crystal, symmetry, theory, surface energy γ [J/m²]
tetragonal Ir₂LaNbTa (1 0 1) surface, "I4̄m2, No. 119", ML-DFT (r2SCAN), 2.0